These calculated values have been blurred a little, so none is exact.

For Sn in Mo at 900 K, the free energy of solute segregation to grain boundaries at the approximate DFT-r2SCAN level of theory is about -0.85 eV.
For the ΔEc (AlAs0.3125P0.6875 relative to Al0.875Ga0.125As) for the AlGaAs (Al fraction 0.875)/AlAsP (P fraction 0.6875) heterojunction (substrate: GaAs(001)), the approximate HSE06 + SOC value is -0.34 eV.
With exchange and correlation described by approximate HSE06 + SOC, the ΔEc (Al0.25Ga0.75N relative to AlN) for the AlN/AlGaN (Al fraction 0.25) heterojunction (substrate: GaN(0001)) is about -1.14 eV.
The approximate PBE0 complex binding energy (energy released on pairing) for (C_O-Mg_Hf)^{-1} from C_O^{+1} + Mg_Hf^{-2} for a defect pair of C incorporated on the O sublattice and Mg incorporated on the Hf sublattice in HfO2 (Pca21) is about 0.43 eV.
The approximate PBE0 number for the ε(+1/0) − Ev of a defect pair of Ga incorporated on the Al sublattice and La incorporated on the Al sublattice in alpha-Al2O3 (R-3c) is about 1.5 eV.
Note on P42/mnm GeO2 (110)/P-4m2 AlInAs2 (100) [zincblende (110)]: ΔEc (GeO2 relative to AlInAs2) with approximate r2SCAN+rVV10 with HSE06 band edges is about -0.1 eV.
For a system consisting of S migration by the vacancy mechanism in ZnO (P63mc, wurtzite, on O's site, paired with a vacancy of O, charge +2), the approximate DFT-HSE06 highest solute-jump saddle-point energy Esp is about 0.45 eV.
Estimated change in band lineup (In0.5Al0.5As minus In0.5Ga0.5As) for substitutional Bi on the As site at the In0.5Al0.5As/In0.5Ga0.5As(001) interface (0.72·10¹⁴ at./cm²) (approximate DFT-r2SCAN): 0.0 eV.
Approximate PBE0 predicts the ε(+1/0) − Ev for a defect pair of Fe incorporated on the Ga sublattice and a H interstitial in monoclinic Ga2O3 to be 3.31 eV.
In this work, the metastable Ec − ε(+4/+3) for a defect pair of C incorporated on the Ga sublattice and P incorporated on the N sublattice in wurtzite GaN (P63mc) (remark: C_Ga–P_N can rearrange into a lower defect) at the approximate DFT-HSE06 level is about 3.0 eV.
For a defect pair of F incorporated on the O sublattice and an O monovacancy in rhombohedral LaAlO3, the relative energy of the most stable configuration found at 4.56 Å separation (q = +3, closest pair set to zero) at the approximate DFT-r2SCAN level of theory is about -0.30 eV.
